Estimated by a model fitted to DFT

a Zr<sub>5</sub>Al<sub>3</sub>C(10-11) (P6<sub>3</sub>/mcm)/Hf<sub>5</sub>Ge<sub>3</sub>(10-11) (P6<sub>3</sub>/mcm) junction was studied in surrogate r²SCAN+rVV10, where its work of separation equals 3.9 J/m².

Within surrogate r²SCAN+rVV10, P-3m1 MgI2(01-11) on P63mc AlN(10-10) is found to have a work of separation of 0.7 J/m².

Within surrogate r²SCAN+rVV10, a PaAs(100) (Fm-3m)/AlO<sub>2</sub>H(100) (Pnma) junction (remark: this method failed a lab check: work of separation) is found to have a work of separation of 0.6 J/m².

Within surrogate r²SCAN+rVV10, a La(110) (Fm-3m)/Ni<sub>3</sub>C(11-23) (R-3c) junction is found to have a work of separation of 3.6 J/m².